Estimated by a model fitted to DFT

* TiAl (101) on an anti-anatase-type Mo₂N (100) substrate: ML-estimated r2SCAN+rVV10 (remark: this method has passed no lab check, and failed one on pairs that react) interfacial cleavage energy 3.75 J/m²
* Au (111) on a rhombohedral trifluoride-type AlF₃ (10−10) substrate: ML-estimated r2SCAN+rVV10 (remark: this method failed a lab check: a work of adhesion's change between two substrates) interfacial cleavage energy 0.22 J/m²
* Pmc21 AlGaN2(110) [wurtzite (10-10)] on P63mc ZnO(10-10): ML-estimated r2SCAN+rVV10 work of separation (WoS) 3.5 J/m²
* C2/m Nb₂Se (001)/P6/mmm SrPd₅ (10-10) junction: ML-estimated r2SCAN+rVV10 work of separation (WoS) 2.3 J/m²
* Fd-3m HfMo₂ (100)/P-3m1 Ac₂O₃ (01-11) junction: ML-estimated r2SCAN+rVV10 (remark: this method failed a lab check: work of separation) work of separation (WoS) 1.81 J/m²
* I4₁/amd WB (001)/R-3m Sb (0001) junction: ML-estimated r2SCAN+rVV10 work of separation (WoS) 1.38 J/m²
* Fm-3m Co₂FeGa (111)/P2₁/m Ta₂Se₃ (10-1) junction: ML-estimated r2SCAN+rVV10 work of separation (WoS) 1.65 J/m²
* Fm-3m Ir (100)/P2₁3 PdGa (110) junction: ML-estimated r2SCAN+rVV10 work of separation (WoS) 4.48 J/m²
* Pnma Mg₂SiO₄ (100)/P-1 In₄Sn₃O₁₂ (001) junction: ML-estimated r2SCAN+rVV10 work of separation (WoS) 1.69 J/m²
* Fm-3m ZrB₁₂ (100)/Pm-3m VIr₃ (110) junction: ML-estimated r2SCAN+rVV10 work of separation (WoS) 5.05 J/m²
* Pnma Bi₂S₃ (100)/Aem2 Bi₂TeO₅ (100) junction: ML-estimated r2SCAN+rVV10 work of separation (WoS) 0.28 J/m²
* Pm-3m CuAu₃ (100)/P-3m1 ZrTe₂ (0001) junction: ML-estimated r2SCAN+rVV10 work of separation (WoS) 1.05 J/m²
* Im-3m Ta (110)/Pm-3m NdCd (100) junction: ML-estimated r2SCAN+rVV10 work of separation (WoS) 2.89 J/m²
* P63/mcm Hf5Si3(0001) on Fddd RuGa2(001): ML-estimated r2SCAN+rVV10 (remark: this method failed a lab check: work of separation) work of separation (WoS) 3.44 J/m²
* Pna2₁ MgGeN₂ (010)/P-4m2 Ga₂AsP (100) [zincblende (110)] junction: ML-estimated r2SCAN+rVV10 work of separation (WoS) 1.48 J/m²
* P6/mmm LaGa2(0001) on R-3c Al2O3(0001): ML-estimated r2SCAN+rVV10 (remark: this method failed a lab check: work of separation) work of separation (WoS) 2.09 J/m²
* Pt (001) on a ruthenium diboride-type RuB₂ (210) substrate: ML-estimated r2SCAN+rVV10 (remark: this method has passed no lab check, and failed one on pairs that react) interfacial cleavage energy 4.39 J/m²
* Pm-3m MgAg(100) on Pmc21 AlGaN2(110) [wurtzite (10-10)]: ML-estimated r2SCAN+rVV10 (remark: this method failed a lab check: work of separation) work of separation (WoS) 1.91 J/m²
* F-43m InP (100)/Fm-3m LiH (100) junction: ML-estimated r2SCAN+rVV10 work of separation (WoS) 0.55 J/m²
* Pm-3n V₃Si (110)/P-42₁m BaS₃ (001) junction: ML-estimated r2SCAN+rVV10 (remark: this method failed a lab check: work of separation) work of separation (WoS) 3.71 J/m²
* R-3m LiPb(11-20) on Fd-3m LaRh2(110): ML-estimated r2SCAN+rVV10 work of separation (WoS) 2 J/m²
* P-6m2 NbN (10-12)/Pm-3m SrZrO₃ (100) junction: ML-estimated r2SCAN+rVV10 (remark: this method failed a lab check: work of separation) work of separation (WoS) 3.11 J/m²
* Pmn21 WTe2(001) on F-43m ZnSe(110): ML-estimated r2SCAN+rVV10 (remark: this method failed a lab check: work of separation) work of separation (WoS) 0.23 J/m²
* Pm-3n W (100)/P-4m2 InGaAs₂ (100) [zincblende (110)] junction: ML-estimated r2SCAN+rVV10 (remark: this method failed a lab check: work of separation) work of separation (WoS) 2.89 J/m²